Estimates, from a fitted model

Columns: ML-estimated band gap E_g [eV]; ML-estimated melting point [kelvin]
PbSe0.91S0.09, 0.23 1300
Ba3Si0.38Ge0.62O, 0.52 1400
Mg0.5Sn0.5O, 2.61 1400
Bi2SiSe3, 0.51 960
Rh2Se3O12, 2.23 950
HoBiMo2O9, 2.87 1400
InIrTe2 (R-3m), 0.27 1300
La2VCrSe6, 0.35 1500
LaTaSe4, 0.78 1600
Sr4Te3MoW6O30, 3.48 1200
Cs2HfBr6 (cesium hafnium bromide), 4.20 1100
Cs2LiGd0.25Lu0.75Cl6, 6.77 1000
GeBi2O4, 2.76 1200
AlAs0.8P0.2, 2.14 2000
BaLi2SiS4 (I-42m), 4.23 1500
Zn2Mo2.8Mn0.2O8, 1.59 1500
Zn9Hg3Rh4O18, 1.90 1500
Li0.46Rb0.04GePb1.75S4, 2.05 1000
HfSeO, 2.48 2100
Na2SrSi2S6, 3.75 1100
CoIn2PbO5, 2.01 1600
Ca10Ge16B6S51, 3.05 1100
monoclinic Pd2Gd4Cs4S9 (C2/m, no. 12), 1.89 1600
La2Se5, 1.01 1500